# Values estimated by a neural network for materials that may not exist

| Compound | Space group | Functional | Result |
|---|---|---|---|
| Cu(001)/Zr-terminated orthorhombic perovskite-type SrZrO<sub>3</sub>(101) interface | - | ML-r2SCAN+rVV10 with HSE06 band edges | electron injection barrier 1.90 eV |
| GaSi<sub>2</sub>C<sub>2</sub>N | Cmc2<sub>1</sub>, No. 36 | ML-r2SCAN, without spin-orbit coupling, averaged at 300 K, over all directions | direction-averaged hole mass 1.03 m₀ |
| calcium monoselenide | Fm-3m, No. 225 | ML-r2SCAN+rVV10 | Tr(κ<sub>L</sub>)/3 of the isotopically pure material at 300 K (BTE, r2SCAN functional) 21.2 W/(m·K) |
| Mo3Ru2Se5S5 | P-6m2 | ML-r2SCAN+rVV10 | E<sub>f</sub> -0.74 eV/atom |